SrCaMgSbP (space group P-1) by ML-r2SCAN+rVV10 -> transverse wave speed c_T 2.71 km s⁻¹
Te3Si4 (space group I4/mmm) by ML-r2SCAN -> transverse wave speed c_T 2.59 km s⁻¹